Surrogate-model predictions

PdSb2 (110)/Pt5Se4 (001) by ML-estimated r²SCAN+rVV10 -> work of separation per unit area 1.37 J/m²
P63/mmc CuS(0001) on Pm-3m TmIn3(110) by ML-estimated r²SCAN+rVV10 -> work of separation per unit area 2.04 J/m²